Within ML-r²SCAN, the (214) surface plane of IrFe6P in P4/mmm is found to have a workfunction of 4.46 eV.